Surrogate-model predictions (not simulated directly).

When the (110) facet of cubic magnesium manganese selenide Mg3MnSe4 (No. 215) (from the bulk band edges) is calculated with ML-HSE06, the ionization potential is 6.74 eV.
We ran ML-r2SCAN on the (100) facet of monoclinic MgGe2B12 (No. 12) (from the bulk band edges) and found that its ionization potential is 5.40 eV.
We ran ML-HSE06 on the (21-30) facet of wurtzite BSb (from the bulk band edges) and found that its ionization potential is 4.51 eV.
We ran ML-HSE06 on the (10-11) surface of BaNi2O6 (P-31m) (from the bulk band edges) and found that its ionization potential is 7.05 eV.
When the (01-12) facet of trigonal strontium magnesium niobium oxide Sr3MgNb2O9 (No. 164) (from the bulk band edges) is calculated with ML-HSE06, the ionization potential is 6.59 eV.
We ran ML-HSE06 on the (110) facet of orthorhombic gold indium selenide AuInSe2 (No. 43) (from the bulk band edges) and found that its ionization potential is 6.12 eV.
When the (010) facet of triclinic copper tin fluoride CuSnF6 (No. 2) (from the bulk band edges) is calculated with ML-r2SCAN, the ionization potential is 8.55 eV.
When the (001) surface of K2Zn5CdS7 (Ibam) (from the bulk band edges) is calculated with ML-HSE06, the ionization potential is 3.72 eV.
When the (100) surface of Ba3SiO5 (P4/nmm) (from the bulk band edges) is calculated with ML-HSE06, the ionization potential is 3.56 eV.
When the (102) facet of monoclinic copper iron chromium oxide Cu2FeCrO4 (No. 10) (from the bulk band edges) is calculated with ML-HSE06, the ionization potential is 5.45 eV.
When the (01-18) surface of LaOF (R-3m) (from the bulk band edges) is calculated with ML-r2SCAN, the ionization potential is 5.85 eV.
When the (100) facet of orthorhombic indium aluminum arsenide In2Al3As5 (No. 36) (from the bulk band edges) is calculated with ML-r2SCAN, the ionization potential is 5.40 eV.
We ran ML-r²SCAN+rVV10 on the (110) facet of monoclinic TeP2Pt3S8 (No. 10) (from the bulk band edges) and found that its ionization potential is 5.78 eV.
When the (100) facet of monoclinic La3YNbS6O (No. 4) (from the bulk band edges) is calculated with ML-HSE06, the ionization potential is 4.22 eV.
We ran ML-HSE06 on the (01-1) facet of triclinic Fe5Sb2As2O15 (No. 1) (from the bulk band edges) and found that its ionization potential is 5.97 eV.
We ran ML-HSE06 on the (110) facet of orthorhombic strontium copper fluoride SrCuF4 (No. 36) (from the bulk band edges) and found that its ionization potential is 7.24 eV.
We ran ML-r2SCAN on the (111) facet of monoclinic yttrium hafnium oxide Y2Hf2O7 (No. 12) (from the bulk band edges) and found that its ionization potential is 6.42 eV.
We ran ML-r²SCAN+U on the (0001) facet of rhombohedral strontium ruthenium fluoride SrRuF6 (No. 148) (from the bulk band edges) and found that its ionization potential is 7.11 eV.
When the (011) surface of SrTi2O5 (Pmmn) (from the bulk band edges) is calculated with ML-HSE06, the ionization potential is 7.13 eV.
We ran ML-HSE06 on the (01-18) facet of rhombohedral TeSe2 (No. 166) (from the bulk band edges) and found that its ionization potential is 5.37 eV.
We ran ML-r²SCAN+rVV10 on the (210) facet of orthorhombic barium gadolinium selenide BaGd2Se4 (No. 62) (from the bulk band edges) and found that its ionization potential is 5.30 eV.
When the (001) surface of Ca4P2O (I4/mmm) (from the bulk band edges) is calculated with ML-r2SCAN, the ionization potential is 3.67 eV.
We ran ML-r²SCAN+rVV10 on the (01-11) surface of VMoTe2Cl2 (P3m1) (from the bulk band edges) and found that its ionization potential is 5.17 eV.
We ran ML-HSE06 on the (001) facet of monoclinic magnesium tin vanadium oxide Mg5SnV12O36 (No. 12) (from the bulk band edges) and found that its ionization potential is 6.91 eV.
When the (112) facet of tetragonal lithium beryllium aluminum telluride LiBe2AlTe4 (No. 119) (from the bulk band edges) is calculated with ML-r²SCAN+rVV10, the ionization potential is 5.49 eV.
When the (214) facet of tetragonal Sc(TeO3)F (No. 123) (from the bulk band edges) is calculated with ML-r2SCAN, the ionization potential is 6.88 eV.
When the (100) facet of monoclinic calcium tin platinum fluoride Ca5Sn2Pt3F30 (No. 4) (from the bulk band edges) is calculated with ML-r²SCAN+U, the ionization potential is 8.86 eV.
We ran ML-r²SCAN+rVV10 on the (20-1) facet of monoclinic K2Th2PaInI18 (No. 5) (from the bulk band edges) and found that its ionization potential is 6.54 eV.
We ran ML-HSE06 on the (001) facet of monoclinic strontium aluminum oxide SrAl4O7 (No. 15) (from the bulk band edges) and found that its ionization potential is 7.28 eV.
When the (111) facet of orthorhombic molybdenum cadmium arsenide MoCd7As16 (No. 23) (from the bulk band edges) is calculated with ML-r²SCAN+rVV10, the ionization potential is 4.83 eV.
We ran ML-HSE06 on the (01-1) facet of triclinic nickel platinum fluoride NiPtF6 (No. 2) (from the bulk band edges) and found that its ionization potential is 10.31 eV.
We ran ML-r²SCAN+U on the (120) surface of AgFe(SeS3)2 (Pna21) (from the bulk band edges) and found that its ionization potential is 5.83 eV.